According to ML-DFT (r2SCAN), Hf3Sn2Ge2 [C2/m] has a plasma frequency of 3.3 eV. At the ML-DFT (r2SCAN) level, Ca6Mn4Nb2Ge12Os9 [P-3m1, trigonal] shows a plasma frequency of 2.1 eV.